Machine-learning estimates for known or invented materials:

1L-PdSe2 in contact with NiTe2
functional: ML-r2SCAN+rVV10
rigid work of separation: 0.3 J/m2